Estimates, from a fitted model

For each compound: ML-estimated heat of formation [eV/at.]; ML-estimated melting temperature [kelvin]; ML-estimated bulk modulus B [GPa]; ML-estimated mean atomic volume [Å³]
Ir0.1675I0.5025S2 | -0.06 567 14 27.8
SiSb2 | -0.01 918 53 25.1
Ta5Ge3 | -0.40 2445 210 16.50
CdCl (cadmium monochloride) | -0.98 684 23 25.8
TaGa<sub>2</sub> | -0.21 1503 130 17.03
Lu2Hf3N6 [R32] | -1.90 2788 190 12.95
MgBi | -0.27 745 35 29.1
PtBr<sub>2</sub> (platinum dibromide) | -0.32 677 19 27.1
Br3N | 0.20 249 8.0 29.6
Si2Ni6Ge5 | -0.33 1094 150 13.17
Si<sub>4</sub>Ni<sub>15</sub> | -0.39 1499 210 10.77
Pr2Ti4O11 [C2/c] | -3.50 1935 150 12.17
Mn<sub>2</sub>Te<sub>3</sub>Se<sub>8</sub> | -0.27 778 27 26.1
Br<sub>11</sub>CaSc<sub>3</sub> | -2.01 832 16 31.4
Ce<sub>3</sub>Cl<sub>19</sub>Cs<sub>10</sub> | -2.46 1025 16 39.5
CuF<sub>5</sub> | -0.93 322 16 12.80
Ta<sub>3</sub>Pd<sub>5</sub> | -0.38 2000 210 15.60
CeGe2O6 | -2.52 1559 140 12.37
F<sub>2</sub>O<sub>7</sub> [C2/c] | 0.02 151 5.3 14.04
TaZn | -0.10 1787 170 15.83
Sb<sub>2</sub>I | -0.11 715 26 35.3
SeF6 | -1.62 154 6.9 14.77
BClO | -1.89 379 10 18.66
Rb<sub>2</sub>LiErCl<sub>6</sub> | -2.45 974 23 27.4